RbNH2SO3 in Pbca by ML-r2SCAN -> vibrational free energy (50 K) 145.2 meV/atom